Rough figures, taken from calculations and perturbed at random

monoclinic HfO2 [P21/c], Si_Hf-N_i pair
functional: approximate HSE06
remark: N_i can rearrange into a lower defect
energy lowering upon pairing, Si_Hf(+1) + N_i(+3) + h⁺ → Si_Hf–N_i(+5): 2.79 eV